Note: every value here is a machine-learned estimate of the named method's result; none was calculated or measured. Some random noise has been added.

Entry for an extra Sc atom between lattice sites at the interface of V3Ge (relaxed from COD 1538974) on Ge(110) (remark: an idealized interface): ML-estimated r2SCAN minimum segregation energy (interface minus semiconductor interior, at the most favourable site) = -2.6 eV.
Result for Be at a site normally held by Si at the VN (rock salt)/Si(110) interface (remark: an idealized interface), ML-estimated r2SCAN level, segregation energy (best interface site versus semiconductor bulk, negative values favour pile-up): -2.72 eV.
[ML-estimated HSE06] The neutral binding energy (referenced to the two isolated neutral defects, positive if pairing is favoured) for a complex of Pd substituting for Ge and a single W interstitial at nearest-neighbour separation in SiGe (F-43m) is about 1.3 eV.
ML-estimated r2SCAN | Rh(111)/Si3N4(0001) (α-silicon nitride structure) with Cl impurities at 7.7e14 cm⁻² between film and substrate (remark: not checked against measurements) | work of separation | 0.1 J/m2
The short answer is that the ML-estimated r2SCAN segregation energy (dopant energy at the best interface site minus that inside the semiconductor) for the Hf interstitial at the Bi (arsenic type)/Si(001) interface (remark: an idealized interface) is -1.02 eV.
At the ML-estimated r2SCAN level, the interface segregation energy (referenced to the dopant inside the semiconductor, negative if the best interface site attracts it) for interstitial Pt at the SiGe3(001) face beneath a layer of amorphous Y0.9Hf0.1O1.55 (remark: an idealized interface; a learned potential made the glass) is -0.26 eV.
